Surrogate-model predictions

3C-carborundum, vanadium diffusing interstitially, charge state +2
functional: ML-predicted HSE06
migration barrier: 2.9 eV